Note: every value here is a machine-learned estimate of the named method's result; none was calculated or measured. Some random noise has been added.

For a system consisting of the In_Mo substitutional defect with Si occupying one S site as its nearest neighbour in monolayer MoS2 (remark: all defects neutral), the surrogate HSE06 binding energy is 1.19 eV.
In surrogate HSE06, the defect binding energy (pair and separate parts all uncharged, positive means bound) associated with a pair of adjacent defects in fluorite CaF2 comprising the Li-on-Ca substitution and Ti at a site normally held by Ca is 7.40 eV.
Within the surrogate HSE06 approximation, the pair binding energy for a pair of adjacent defects in ZrSiO4 comprising an interstitial Au atom and an interstitial Ni atom (remark: all defects neutral) takes the value 2.97 eV.
This section concerns an added Cr atom on top of the layer with the Bi_W substitutional defect as its nearest neighbour in monolayer WS2, whose neutral-pair binding energy in surrogate HSE06 is 5.49 eV.
